1. ThRhPd2 (space group Cmcm): ML-r2SCAN+rVV10 product of resistivity and electron mean free path along the least favourable axis 25.4 ×10⁻¹⁶ Ω m²
2. Sc4Pd5In (space group P4/mmm): ML-r2SCAN product of resistivity and electron mean free path along the least favourable axis 19.3 ×10⁻¹⁶ Ω m²
3. MgSc15In12Ir3Ru (space group Cmmm): ML-r2SCAN product of resistivity and electron mean free path along the least favourable axis 47.7 ×10⁻¹⁶ Ω m²
4. BaLa3Y6Ga2Ag3 (space group Pmmm): ML-r2SCAN+rVV10 product of resistivity and electron mean free path along the least favourable axis 58 ×10⁻¹⁶ Ω m²
5. TaSb3 (space group Imm2): ML-r2SCAN product of resistivity and electron mean free path along the least favourable axis 175 ×10⁻¹⁶ Ω m²
6. Ta5LuMn4 (space group P4/mmm): ML-r2SCAN product of resistivity and electron mean free path along the least favourable axis 46.1 ×10⁻¹⁶ Ω m²
7. La2Al3Ge4 (space group Cmce): ML-r2SCAN product of resistivity and electron mean free path along the least favourable axis 66 ×10⁻¹⁶ Ω m²
8. VCrBi4 (space group Cm): ML-r2SCAN product of resistivity and electron mean free path along the least favourable axis 71 ×10⁻¹⁶ Ω m²
9. Hf4Ta2Cu3Bi3 (space group C2/m): ML-r2SCAN product of resistivity and electron mean free path along the least favourable axis 49.6 ×10⁻¹⁶ Ω m²
10. Ac5Si3O (space group I4/mcm): ML-r2SCAN product of resistivity and electron mean free path along the least favourable axis 60 ×10⁻¹⁶ Ω m²
11. Al2Pd2Ga3 (space group C2/m): ML-r2SCAN product of resistivity and electron mean free path along the least favourable axis 18.9 ×10⁻¹⁶ Ω m²
12. SrPt2Ga2 (space group I4/mmm): ML-r2SCAN product of resistivity and electron mean free path along the least favourable axis 19.3 ×10⁻¹⁶ Ω m²
13. Ca8AgPd2 (space group C2/m): ML-r2SCAN product of resistivity and electron mean free path along the least favourable axis 28.1 ×10⁻¹⁶ Ω m²
14. Mg6Zn7Ni5Rh7 (space group I4/mmm): ML-r2SCAN product of resistivity and electron mean free path along the least favourable axis 18.9 ×10⁻¹⁶ Ω m²
15. Sc4Co3Ti (space group Pmmm): ML-r2SCAN product of resistivity and electron mean free path along the least favourable axis 31.7 ×10⁻¹⁶ Ω m²
16. V10GaSb5 (space group I422): ML-r2SCAN product of resistivity and electron mean free path along the least favourable axis 49.1 ×10⁻¹⁶ Ω m²
17. MgY2Zr (space group P4/mmm): ML-r2SCAN product of resistivity and electron mean free path along the least favourable axis 38.1 ×10⁻¹⁶ Ω m²
18. ScAg4Cu8 (space group I4/mmm): ML-r2SCAN product of resistivity and electron mean free path along the least favourable axis 13.5 ×10⁻¹⁶ Ω m²
19. Sn3AsSe6 (space group P21/m): ML-r2SCAN+rVV10 product of resistivity and electron mean free path along the least favourable axis 193 ×10⁻¹⁶ Ω m²
20. V2CuGa (space group P4/mmm): ML-r2SCAN product of resistivity and electron mean free path along the least favourable axis 20.1 ×10⁻¹⁶ Ω m²
21. Y8V7NiGe8 (space group P4/nmm): ML-r2SCAN product of resistivity and electron mean free path along the least favourable axis 116 ×10⁻¹⁶ Ω m²
22. Re3CO (space group P-3m1): ML-r2SCAN product of resistivity and electron mean free path along the least favourable axis 56 ×10⁻¹⁶ Ω m²
23. Ca6FeCoIr2 (space group P-1): ML-r2SCAN product of resistivity and electron mean free path along the least favourable axis 69 ×10⁻¹⁶ Ω m²
24. Sc2Sn11Ru8Au (space group P42/mmc): ML-r2SCAN product of resistivity and electron mean free path along the least favourable axis 62 ×10⁻¹⁶ Ω m²